{"formula": "BiCuNiS3", "sg": "P212121", "case": "(001) surface", "xc": "ML-DFT (r2SCAN)", "surface energy σ [J/m^2]": 0.40}
{"formula": "Cd4GeS6", "sg": "Cc", "case": "single Cd ↔ S site swap, charge: 0", "xc": "ML-DFT (r2SCAN)", "formation energy of a pair of neighbouring anti-site defects [eV]": 4.04}
{"formula": "Sn4Zn(SO4)2(OH)6", "sg": "P-1", "xc": "ML-DFT (r2SCAN)", "predicted band-gap energy [eV]": 3.83}
{"formula": "GeP2S6", "sg": "P42/m", "xc": "ML-hybrid DFT (HSE06)", "predicted band-gap energy [eV]": 2.26}
{"formula": "a-(Nb2O5)0.361(TiO2)0.381(GeO2)0.259", "xc": "ML-r2SCAN with HSE06's shift", "remark": "a learned potential made the glass; this method failed a lab check", "predicted Tauc gap energy ET [eV]": 4.21}
{"formula": "C10H17NO3S", "sg": "P-1", "xc": "ML-r2SCAN and r2SCAN+rVV10", "εs": 3.62}
{"formula": "CeTh2N4", "sg": "Pbam", "xc": "ML-DFT (r2SCAN)", "average linear thermal expansivity at T = 300 K [10⁻⁶/K]": 8.0}
{"formula": "intermetallic MgNbRh2", "sg": "I4/mmm", "xc": "ML-DFT (r2SCAN)", "predicted band-gap energy [eV]": 0.00}
{"formula": "LaCuO3(01-12) [R-3c] grown on Si(111) [Fd-3m]", "xc": "ML-r2SCAN+rVV10", "remark": "this method failed a lab check", "separation work [J/m^2]": 5.19}
{"formula": "a-(SnO2)0.494(In2O3)0.184(SiO2)0.241(Ga2O3)0.082", "xc": "ML-r2SCAN+rVV10", "remark": "a learned potential made the glass", "elastic modulus (E) [GPa]": 106}
{"formula": "Lu3Ni on an a-Al2O3 substrate", "xc": "ML-DFT (r2SCAN)", "remark": "a learned potential made the glass", "work per unit area to separate the interface without relaxation [J/m^2]": 3.91}
{"formula": "a-Ge28Te20Se52 (at.%)", "xc": "an ML model of a learned potential", "density (d) [g cm⁻³]": 4.33}